Q: What does ML-hybrid DFT (HSE06) give for AgCo6Ni15Pt2 (space group Pbam)?
A: The predicted energy band gap is 0.0 eV.

Task: estimate the ML-hybrid DFT (HSE06) result for Na3K2IO6 (space group C2/m).
Answer: predicted energy band gap 3.8 eV

Q: What does ML-hybrid DFT (HSE06) give for F3H2Nd3O6Zn2 (space group Cm) (remark: 4f levels left out)?
A: The predicted energy band gap is 4.9 eV.

Q: What does ML-hybrid DFT (HSE06) give for KLiSi7Ge3C8 (space group P-1)?
A: The predicted energy band gap is 1.6 eV.

Task: estimate the ML-hybrid DFT (HSE06) result for CsSc3F10 (space group Pmma).
Answer: predicted energy band gap 8.0 eV

Task: estimate the ML-hybrid DFT (HSE06) result for RbBiClF3 (space group Pbca).
Answer: predicted energy band gap 5.7 eV

Q: What does ML-G0W0 with spin-orbit coupling give for Au2CdSe2SiTe2 (space group C2)?
A: The predicted energy band gap is 1.8 eV.

Q: What does ML-hybrid DFT (HSE06) give for Bi6IrO12 (space group R3)?
A: The predicted energy band gap is 1.3 eV.

Task: estimate the ML-hybrid DFT (HSE06) result for Hf7O16Si (space group Pc).
Answer: predicted energy band gap 6.1 eV

Q: What does ML-evGW0 give for CdGa2P4Sn (space group I-4)?
A: The predicted energy band gap is 1.9 eV.

Q: What does ML-hybrid DFT (HSE06) give for Cl12Mn2SnTl3 (space group P-1)?
A: The predicted energy band gap is 1.0 eV.

Q: What does ML-DD-r2SCANH with spin-orbit coupling give for HoNaP2S6 (space group P-1) (remark: 4f levels left out)?
A: The predicted energy band gap is 4.1 eV.

Task: estimate the ML-hybrid DFT (HSE06) result for BiCd7K7Li9Se17 (space group P21/c).
Answer: predicted energy band gap 0.6 eV

Q: What does ML-hybrid DFT (HSE06) give for Hg2Se5Zn3 (space group I-4m2)?
A: The predicted energy band gap is 1.1 eV.

Task: estimate the ML-hybrid DFT (HSE06) result for FrCuNpTe3 (space group Cmcm).
Answer: predicted energy band gap 1.1 eV

Q: What does ML-hybrid DFT (HSE06) give for As4Ca11Se5 (space group P-1)?
A: The predicted energy band gap is 1.8 eV.

Q: What does ML-hybrid DFT (HSE06) give for Nb5Se2 (space group I4/mmm)?
A: The predicted energy band gap is 0.0 eV.

Q: What does ML-HSE06+D3 give for AgCdClO (space group P-4m2)?
A: The predicted energy band gap is 1.5 eV.

Q: What does ML-G0W0 with spin-orbit coupling give for Ba2SiTe4 (space group P21/m)?
A: The predicted energy band gap is 2.2 eV.

Task: estimate the ML-hybrid DFT (HSE06) result for Fe2Ga2Si (space group I4/mmm).
Answer: predicted energy band gap 0.0 eV

Task: estimate the ML-GW (G0W0@HSE06) result for BLuSe3 (space group C2/c).
Answer: predicted energy band gap 2.8 eV

Q: What does ML-hybrid DFT (HSE06) give for manganese(II) hydroxide (space group C2/m)?
A: The predicted energy band gap is 3.4 eV.

Q: What does ML-hybrid DFT (HSE06) give for Bi2O7Ta2 (space group Imma)?
A: The predicted energy band gap is 0.0 eV.

Q: What does ML-hybrid DFT (HSE06) give for Ac2FNO (space group P3m1)?
A: The predicted energy band gap is 2.8 eV.

Q: What does ML-hybrid DFT (HSE06) give for Bi2Na3ScSe6 (space group C2/m)?
A: The predicted energy band gap is 2.3 eV.

Q: What does ML-hybrid DFT (HSE06) give for B10H12ZnN6O2Se2 (space group P21/c)?
A: The predicted energy band gap is 4.2 eV.

Task: estimate the ML-hybrid DFT (HSE06) result for Cu2PdSe3 (space group C2/m).
Answer: predicted energy band gap 0.0 eV

Q: What does ML-hybrid DFT (HSE06) give for P6H22C27Cl2O11 (space group P-1)?
A: The predicted energy band gap is 4.5 eV.

Q: What does ML-hybrid DFT (HSE06) give for Be8Ge8SbAs3P12 (space group C2)?
A: The predicted energy band gap is 1.3 eV.

Q: What does ML-hybrid DFT (HSE06) give for Sr11GaSb9 (space group Amm2)?
A: The predicted energy band gap is 0.8 eV.

Q: What does an ML model of an optimally tuned hybrid with spin-orbit coupling give for AlBaNbO6Sr (space group P63/mmc)?
A: The predicted energy band gap is 4.8 eV.

Task: estimate the ML-hybrid DFT (HSE06) result for Ba6Mn13O39Pb7 (space group P1).
Answer: predicted energy band gap 2.0 eV